ML-estimated energy of formation of Ni1 O4 Sc2 (Pnma) is -3.0 eV/atom at RT.

ML-estimated bulk modulus of SCl2 is 8.0 GPa at RT.

ML-estimated band gap of B3SbO1.75S5.25 is 2.78 electron volts at RT.

ML-estimated atomic volume Ω of LiNbSe2 is 17.2 Å³ at RT.

ML-estimated atomic volume Ω of TeH4I3O2 is 22 Å³ at RT.

ML-estimated band gap of Tl3Tb0.8Sb1.2Br9 is 2.79 electron volts at RT.

ML-estimated melting point of Cs8Ag4Se3I24 is 685 K at RT.

ML-estimated band gap of Cu2VO3(AsO4) is 2.56 electron volts at RT.